Estimates for ideal, clean interfaces

Within ML-estimated r²SCAN+rVV10, Ni2In3(10-10) (P-3m1) on a HfMo2(110) (Fd-3m) substrate is found to have a W_sep of 3.67 J/m².
TaS2(0001) (P63/mmc) on a CuS2(100) (Pa-3) substrate was studied in ML-estimated r²SCAN+rVV10, where its W_sep equals 0.35 J/m².
Within ML-estimated r²SCAN+rVV10, La(001) on a CaF2(111) substrate (remark: this method failed a lab check: a work of adhesion's change between two substrates) is found to have a W_sep of 0.52 J/m².
Within ML-estimated r²SCAN+rVV10, Al(110) (Fm-3m) on a Nb6C5(11-1) (C2/m) substrate is found to have a W_sep of 2.99 J/m².
DyH2(110) (Fm-3m) on a Sr2SnS4(010) (Ama2) substrate was studied in ML-estimated r²SCAN+rVV10 (remark: this method failed a lab check: work of separation), where its W_sep equals 0.9 J/m².
Within ML-estimated r²SCAN+rVV10, Ag(100) (Fm-3m) on a La2O2Se(0001) (P-3m1) substrate (remark: this method failed a lab check: work of separation) is found to have a W_sep of 0.73 J/m².
SrHg(100) (Pm-3m) on an Ir(110) (Fm-3m) substrate was studied in ML-estimated r²SCAN+rVV10, where its W_sep equals 3.31 J/m².
Within ML-estimated r²SCAN+rVV10, SrTl(110) (Pm-3m) on a ZrTe3(001) (P21/m) substrate is found to have a W_sep of 1.32 J/m².
ScGe2(010) (Cmcm) on a RuB2(100) (Pmmn) substrate was studied in ML-estimated r²SCAN+rVV10, where its W_sep equals 2.77 J/m².
Within ML-estimated r²SCAN+rVV10, YTaO4(001) (P2/c) on a BiVO4(010) (Pbcn) substrate is found to have a W_sep of 1.75 J/m².
Within ML-estimated r²SCAN+rVV10, PtF4(100) (Fdd2) on an AlP(110) (F-43m) substrate is found to have a W_sep of 3.06 J/m².
Y2BiO2(103) (I4/mmm) on a MoSi2(101) (I4/mmm) substrate was studied in ML-estimated r²SCAN+rVV10, where its W_sep equals 1.55 J/m².
Im-3m Mo(110) on Fm-3m ThGe(100) was studied in ML-estimated r²SCAN+rVV10, where its W_sep equals 3.22 J/m².
YPt2(110) (Fd-3m) on a ZnSnF6(01-12) (R-3) substrate was studied in ML-estimated r²SCAN+rVV10 (remark: this method failed a lab check: work of separation), where its W_sep equals 2.73 J/m².
Within ML-estimated r²SCAN+rVV10, LiPd(10-10) (P-6m2) on a CaHBr(001) (P4/nmm) substrate (remark: this method failed a lab check: work of separation) is found to have a W_sep of 0.55 J/m².
Ag(100) (Fm-3m) on a RuP2(001) (Pnnm) substrate was studied in ML-estimated r²SCAN+rVV10 (remark: this method failed a lab check: work of separation), where its W_sep equals 2.02 J/m².